Within ML-r2SCAN+rVV10 with HSE06 band edges, an Al substitutional on Mg (Al_{Mg}) in BaMg2P2 [P-3m1, #164] (remark: further charges may be stable) is found to have a (+/0) defect level above the top of the valence band of 1.76 eV.

Within ML-DFT-r2SCAN, amorphous Mg56Si44 oxide (remark: a learned potential made the glass) is found to have a formation energy E_f of -2.93 eV per atom.